Estimated by a model fitted to DFT

With ML-r2SCAN+rVV10, we obtain for Fm-3m SrS(100) on R-3m Sb2Te2Se(0001) a W$_{sep}$ of 0.33 J/m².